# Machine-learning estimates for possibly hypothetical materials (not calculations)

* Cd2MgOsO6 (Fm-3m, No. 225): ML-r2SCAN bulk modulus K 164 GPa
* Cr3FeCo4 (I4/mmm, No. 139): ML-r2SCAN predicted energy gap 0.0 eV